Predictions of a model fitted to DFT for possibly hypothetical materials.

Calculations on Ba3La2MgTi4O15 (space group C2, #5) with ML-r²SCAN yield a G of 77 GPa.
With ML-r²SCAN, we obtain for Pu2P4Pb2I2O19 (space group P3m1) a G of 28 GPa.
Calculations on Cs2MgCl4 (space group I4/mmm, #139) with ML-r2SCAN+rVV10 yield a G of 11 GPa.
Calculations on LaAu3 (space group P63/mmc, #194) with ML-r²SCAN yield a G of 20 GPa.
With ML-r²SCAN, we obtain for Ta3Ti13Pd4Pt4 (space group P63/mmc) a G of 71 GPa.
Calculations on HfSi2N4 (space group Pnma, #62) with ML-r²SCAN yield a G of 125 GPa.
Calculations on PbSn6GeSe8 (space group Fm-3m, #225) with ML-r2SCAN+rVV10 yield a G of 33 GPa.
Calculations on Nb3V2In4 (space group Imma) with ML-GGA-PBEsol yield a G of 57 GPa.
With ML-r²SCAN, we obtain for AlHf6N4 (space group P63/mmc) a G of 129 GPa.
With ML-r²SCAN, we obtain for Fe7Cu (space group I4/mmm, #139) a G of 64 GPa.
Calculations on PbTi3Se6 (space group P-31m, #162) with ML-r2SCAN+rVV10 yield a G of 28 GPa.
With ML-r²SCAN, we obtain for ZrV2O6 (space group P2/c, #13) a G of 98 GPa.
With ML-GGA-PBEsol, we obtain for Sr3Pt4In7 (space group C2/m, #12) a G of 28 GPa.
Calculations on NaCaHgInO4 (space group Pc, #7) with ML-GGA-PBEsol yield a G of 23 GPa.
Calculations on Sc2Al7CrFe7Ge4 (space group Cmm2, #35) with ML-GGA-PBEsol yield a G of 87 GPa.
Calculations on CsSrNbSe4 (space group P21/m, #11) with ML-r2SCAN+rVV10 yield a G of 8 GPa.